These calculated values have been blurred a little, so none is exact

Interstitially diffusing Cu, q = +1 in zinc-blende GaAs was studied in approximate r2SCAN, where its kinetic barrier to long-range diffusion (in all three dimensions) equals 0.12 eV.